According to ML-r2SCAN+rVV10, Tb4Ga3 (I-43d) has a shear modulus of 29.2 GPa.
According to ML-r2SCAN+rVV10, K2AgNbS4 (010) (Fddd) (from the bulk band edges) has an ionization potential of 5.81 eV.
According to ML-r2SCAN with HSE06 band edges, the PtGe/diamond(110) metal-semiconductor junction (remark: this method failed a lab check) has an electron barrier of 4.27 eV.
According to ML-DD-RSH-CAM, a B antisite on the In site in InB5O8(OH)2 (C2) (remark: further charges may be stable) has a transition level above valence band (0/-1) of 6.67 eV.
According to ML-HSE06 on a learned potential's paths, Zn vacancy (V(Zn)) diffusion in KLuZnSe3 (Cmcm) (ion charge: 2, path: the easiest) has a migration barrier of 1.19 eV.
At the ML-DFT-r2SCAN level, an isolated Rh solute atom in bcc elemental magnesium shows a heat of solution from its element of -1.06 eV.
According to ML-r2SCAN+rVV10, a dilute La solute in Bi (C2/m) has a heat of solution from its element of -1.79 eV.
According to ML-DFT-r2SCAN, Sc3Ir/a-SiO2 (remark: a learned potential made the glass) has a unrelaxed work of separation of 2.94 J/m².
According to ML-r2SCAN+rVV10, ordered Cs0.5Na0.5F (P4/nmm) has a mean electron mass of 0.47 electron masses.
According to ML-DFT-r2SCAN, ScAl2Cu7Au4 (F-43m) has a shear modulus of 37.1 GPa.
According to ML-r2SCAN+rVV10, Co16As2H24C6O9 (P-1) has a hole mass of 12.1 m_e.
According to ML-r2SCAN+rVV10, a (0001) slab of SrSnO3 (strontium tin oxide) (R-3) has an ionization potential of 3.72 eV.